# A fitted model's guesses for materials that may not exist (not simulated directly)

At the ML-DFT-r2SCAN level, Cu2O3 (Fdd2) shows a largest shear thickness coupling k2 of 0.8 %.
At the ML-r2SCAN+rVV10 and r2SCAN level, BaAg2SnSe4 (I222) shows a largest shear thickness coupling k2 of 0.3 %.
According to ML-r2SCAN+U and HSE06, the iron oxide Fe₃₂O₃₅ (P1) has a largest shear thickness coupling k2 of 0.6 %.
At the ML-DFT-r2SCAN level, the beryllium zinc tin arsenide BeZnSn₂As₄ (I4̄2m) shows a largest shear thickness coupling k2 of 0.1 %.